Machine-learning estimates for real and hypothetical materials (not first-principles results).

Calculations on Ta$_4$Au in I4/m with ML-r²SCAN yield an estimated bandgap energy of 0.00 eV. Calculations on amorphous Ga0.7Hf0.3O1.65 on monolayer WS2 with ML-r2SCAN with hybrid band edges (remark: a learned potential made the glass; this method failed a lab check) yield an electron tunneling barrier of 0.48 eV.